{"compound": "Ca₃Rh₂Ga₉ intermetallic", "space_group": "No. 71", "method": "ML-r2SCAN", "states at the Fermi level [per eV per atom]": 0.35}
{"compound": "HfAl₂Cu intermetallic", "space_group": "No. 123", "method": "ML-r2SCAN", "states at the Fermi level [per eV per atom]": 0.31}